To the reader: each result here is what a machine-learned model estimates the named functional would give, not a calculation or measurement. Some random noise has been added.

ML-estimated HSE06 puts the pair binding energy (neutral charge states, negative if unbound) for the first-neighbour pair formed by vanadium on the La sublattice and a single O vacancy in hexagonal La2O3 at 0.55 eV.
Applied to monolayer WSe2 with an added H atom on top of the layer sitting right next to the Cu adatom, ML-estimated HSE06 gives the binding energy (separated minus paired, all defects neutral) as 1.3 eV.
Q: What is the ML-estimated HSE06 defect-pair binding energy (all species neutral, positive for attraction) for a pair of adjacent defects in cuprite Cu2O comprising Ag at a site normally held by Cu and the V_O defect? A: 1.0 eV.
Evaluating the pair binding energy for the La monovacancy and Ta occupying one Al site side by side in rhombohedral LaAlO3 (remark: all defects neutral) with ML-estimated HSE06 gives 4.9 eV.
The complex binding energy (sum of the two neutral formation energies minus that of the neutral pair) for a single Fe interstitial as a nearest neighbour of a single Nb interstitial in wurtzite AlN, according to ML-estimated HSE06, is 1.3 eV.
The ML-estimated HSE06 result for the pair binding energy of the Cr_i defect paired with a vacant Sr site at nearest-neighbour distance in tetragonal SrTiO3 (remark: all defects neutral) is about 5.5 eV.
For the neutral-state binding energy for a single Cl interstitial and a single Cd atom replacing In on neighbouring sites in In0.5Ga0.5As, with In and Ga in alternate (001) planes (the real alloy is mostly random), the ML-estimated HSE06 value is 0.8 eV.
